1. La3AlO6 [#206], interstitial H: ML-HSE06 (remark: further charges may be stable) trap level Et − Ev (+/0) 2.96 eV